Estimates, from a fitted model

ML-estimated highest phonon frequency ω_max [cm⁻¹]:
Cs2SCl6 is 380
TaRb7As4 is 269
W4MgSr11O24 is 836
Al4Y2O9 is 875
LaP5O14 is 1320
Ca4Ce3Bi4Os6O28 is 763
Ti0.7La2Ge0.3O5 (#36) is 818
W0.3Nb0.7Si2 is 419
Rb2Si3MoO10 is 1165
Mn7GeTe12 is 216
CrSr2O5 is 938
InRb3P2 (#72) is 276
Gd2MgO4 is 627
As0.08Mg2O7P1.92 is 1219
RbFePO4F is 1170
Te0.98Se0.02 is 152
V3Na2S8 is 463
Li2SeS3 is 441
CrRhO2 is 697
GaSb0.93Bi0.07 is 228
Tl0.0188Li1.8652Ni0.0384O is 640
BaCa3Mo4O16 is 900
SnCeS3 is 322
Li2Te4O13 is 829
BaO6 is 1384
MoCuSr2S6 (#14) is 457
Y4N2O2Se is 673
YLiS2 is 326
LiC0.2Ru0.8NO is 1263
Ba3MgI2O9 is 736
Sn0.94Pb0.06Te is 47.8
Hg2AgCaCs8P5 is 333